# Properties predicted by machine learning for materials that may not exist (not simulated directly)

N on the O site (N_O) in CsPr₃S₂O₄ [P2₁/c, #14] was studied in ML-HSE06 (remark: further charges may be stable; 4f levels left out), where its transition level above valence band (+1/0) equals 0.71 eV.
Within ML-HSE06, interstitial H in RuTe2 [Pa-3] (remark: further charges may be stable) is found to have a transition level above valence band (+1/0) of 0.78 eV.
Within ML-r2SCAN with HSE06 band edges, Si on the Ga site (Si_Ga) in ZnGa₃ON₃ [P1, #1] (remark: further charges may be stable) is found to have a transition level above valence band (+1/0) of 2.59 eV.
Zr on Lu's site in Lu3AlO6 [Cmc21] was studied in ML-DD-RSH-CAM (remark: further charges may be stable), where its transition level above valence band (+1/0) equals 6.52 eV.
Co on the Ga site (Co_Ga) in ordered Ga₀.₅Al₀.₅F₃ [R3̄, #148] was studied in ML-r2SCAN with HSE06 band edges (remark: further charges may be stable), where its transition level above valence band (+1/0) equals 2.24 eV.
Br on S's site in La2O2S [P-3m1] was studied in ML-r2SCAN with HSE06 band edges (remark: further charges may be stable), where its transition level above valence band (+1/0) equals 3.84 eV.
Within ML-HSE06, Cu on the Ba site (Cu_Ba) in Ba₄MgSi₂N₆ [Fddd, #70] (remark: further charges may be stable) is found to have a transition level above valence band (+1/0) of 0.15 eV.
B on the Ge site (B_Ge) in ordered Ge₀.₁₂₅Si₀.₈₇₅ [P4̄3m, #215] was studied in ML-r2SCAN with HSE06 band edges (remark: further charges may be stable), where its transition level above valence band (+1/0) equals 0.01 eV.
Within ML-HSE06, vanadium on the La site in BiLaS₃ [P2₁/m, #11] (remark: further charges may be stable) is found to have a transition level above valence band (+1/0) of 0.40 eV.
F vacancy in NbOF3 [Cmcm] was studied in ML-HSE06 (remark: further charges may be stable), where its transition level above valence band (+1/0) equals 4.03 eV.
Within ML-DD-RSH-CAM, interstitial Cu (Cuᵢ) in AgNO₃ [R3c, #161] (remark: further charges may be stable) is found to have a transition level above valence band (+1/0) of 4.24 eV.
The O self-interstitial (Oᵢ) in Ba₂GeO₄ [Pna2₁, #33] was studied in ML-HSE06 (remark: further charges may be stable), where its transition level above valence band (+1/0) equals 1.02 eV.
Within ML-HSE06, N on O's site in AgVO3·H2O [Pnma] (remark: further charges may be stable) is found to have a transition level above valence band (+1/0) of 0.66 eV.
Within ML-HSE06, Si on the In site (Si_In) in ordered Ga₀.₈₇₅In₀.₁₂₅N [Cm, #8] (remark: further charges may be stable) is found to have a transition level above valence band (+1/0) of 2.66 eV.
Within ML-r2SCAN+rVV10 with HSE06 band edges, N on the S site (N_S) in InS [P6₃/mmc, #194] (remark: further charges may be stable) is found to have a transition level above valence band (+1/0) of 0.15 eV.
Within ML-HSE06, Sc on Hf's site in HfZr3Sn4O12 [I-4m2] (remark: further charges may be stable) is found to have a transition level above valence band (+1/0) of 0.25 eV.
The S self-interstitial (Sᵢ) in PdS [P4₂/mmc, #131] was studied in ML-HSE06 (remark: further charges may be stable), where its transition level above valence band (+1/0) equals 0.77 eV.
Within ML-HSE06, Cl on the Se site (Cl_Se) in Mg₃TeSe₂ [Cc, #9] (remark: further charges may be stable) is found to have a transition level above valence band (+1/0) of 3.13 eV.
Antisite In on the Li sublattice (In_Li) in Li₂ScInO₄ [P3̄m1, #164] was studied in ML-r2SCAN with HSE06 band edges (remark: further charges may be stable), where its transition level above valence band (+1/0) equals 3.62 eV.
The N self-interstitial (Nᵢ) in SiP₂O₇NH₃ [P3, #143] was studied in ML-HSE06 (remark: further charges may be stable), where its transition level above valence band (+1/0) equals 2.17 eV.
Within ML-r2SCAN with HSE06 band edges, Co on the Ge site (Co_Ge) in Mg₂Ge₂AsP₃ [Cm, #8] (remark: further charges may be stable) is found to have a transition level above valence band (+1/0) of 0.35 eV.
Within ML-DD-RSH-CAM, Pd on B's site in Ba7Hf(BO3)6 [R-3] (remark: further charges may be stable) is found to have a transition level above valence band (+1/0) of 3.11 eV.
Antisite O on the N sublattice (O_N) in Y₄Zr₆N₂O₁₅ [I4/mmm, #139] was studied in ML-HSE06 (remark: further charges may be stable), where its transition level above valence band (+1/0) equals 3.08 eV.
Within ML-DD-RSH-CAM, Si on the Ge site (Si_Ge) in GeS₂ [I4̄2d, #122] (remark: further charges may be stable) is found to have a transition level above valence band (+1/0) of 0.40 eV.
A vacancy on the O sublattice (V_O) in SrCaTh₂O₆ [Pmc2₁, #26] was studied in ML-HSE06 (remark: further charges may be stable), where its transition level above valence band (+1/0) equals 4.47 eV.
Within ML-HSE06, F on Se's site in RbSbSe2 [P-1] (remark: further charges may be stable) is found to have a transition level above valence band (+1/0) of 1.38 eV.
Within ML-HSE06, Mn on Cu's site in CuAlS2 [I-42d] (remark: further charges may be stable) is found to have a transition level above valence band (+1/0) of 2.67 eV.
La on the Ba site (La_Ba) in BaAu₂O₄ [I4₁/a, #88] was studied in ML-HSE06 (remark: further charges may be stable), where its transition level above valence band (+1/0) equals 2.56 eV.
Within ML-HSE06, Au on the Ga site (Au_Ga) in ordered Ga₁.₅Al₀.₅O₃ [R3̄, #148] (remark: further charges may be stable) is found to have a transition level above valence band (+1/0) of 1.62 eV.
Within ML-HSE06, Sr on the O site (Sr_O) in La₂TeO₆ [Pmn2₁, #31] (remark: further charges may be stable) is found to have a transition level above valence band (+1/0) of 2.99 eV.
Interstitial H (Hᵢ) in Cs₃AcSb₂O₆ [C2, #5] was studied in ML-HSE06 (remark: further charges may be stable), where its transition level above valence band (+1/0) equals 2.63 eV.
In on Cd's site in Cu2CdGeSe2S2 [Fmm2] was studied in ML-r2SCAN with HSE06 band edges (remark: further charges may be stable), where its transition level above valence band (+1/0) equals 1.22 eV.